Estimates for ideal, clean interfaces

hexagonal Nb3Se4(10-10) deposited on orthorhombic CsCuO(100) was studied in ML-r²SCAN+rVV10 (remark: this method failed a lab check: work of separation), where its ideal work of separation (W_sep) equals 1.01 J m-2. Within ML-r²SCAN+rVV10, face-centered cubic Pb(111) deposited on cubic Cu3Au(111) is found to have an ideal work of separation (W_sep) of 1.82 J m-2. Within ML-r²SCAN+rVV10, body-centered cubic Nb(110) deposited on rhombohedral KYS2(10-14) (remark: this method failed a lab check: work of separation) is found to have an ideal work of separation (W_sep) of 1.21 J m-2. cubic HfB12(110) deposited on cubic InSb(110) was studied in ML-r²SCAN+rVV10 (remark: this method failed a lab check: work of separation), where its ideal work of separation (W_sep) equals 1.62 J m-2. Within ML-r²SCAN+rVV10, cubic GaAs(110) deposited on tetragonal AgAuF4(110) is found to have an ideal work of separation (W_sep) of 0.78 J m-2. hexagonal AlN(11-20) deposited on tetragonal CaMoO4(001) was studied in ML-r²SCAN+rVV10, where its ideal work of separation (W_sep) equals 2.16 J m-2. Within ML-r²SCAN+rVV10, K2NiF4-type Ba2ZrS4(001) deposited on cubic ZnSe(100) is found to have an ideal work of separation (W_sep) of 0.65 J m-2. cubic LuS(100) deposited on cubic CoGa(110) was studied in ML-r²SCAN+rVV10, where its ideal work of separation (W_sep) equals 2.14 J m-2. H-phase Ti2AlN(0001) deposited on trigonal CaCd2As2(10-11) was studied in ML-r²SCAN+rVV10 (remark: this method failed a lab check: work of separation), where its ideal work of separation (W_sep) equals 2.59 J m-2. D0a Cu3Al(100) deposited on cubic PrB6(111) was studied in ML-r²SCAN+rVV10, where its ideal work of separation (W_sep) equals 1.98 J m-2. Within ML-r²SCAN+rVV10, hexagonal LaCu2(10-10) deposited on hexagonal NiAs(10-10) is found to have an ideal work of separation (W_sep) of 2.72 J m-2. Within ML-r²SCAN+rVV10, P-62m Pd2Ge(11-21) on P21/c MoO2(10-1) is found to have an ideal work of separation (W_sep) of 1.21 J m-2. Within ML-r²SCAN+rVV10, trigonal Ti2O(10-10) deposited on rhombohedral Th3N4(01-15) (remark: this method failed a lab check: work of separation) is found to have an ideal work of separation (W_sep) of 2.23 J m-2. Within ML-r²SCAN+rVV10, rhombohedral ZnPdF6(0001) deposited on cubic Rb2O(111) is found to have an ideal work of separation (W_sep) of 1.7 J m-2. Within ML-r²SCAN+rVV10, rhombohedral As(0001) deposited on orthorhombic IrSi(010) is found to have an ideal work of separation (W_sep) of 1.5 J m-2. Cmcm DyCl3(001) on P-3m1 SrZn2As2(0001) was studied in ML-r²SCAN+rVV10, where its ideal work of separation (W_sep) equals 0.28 J m-2.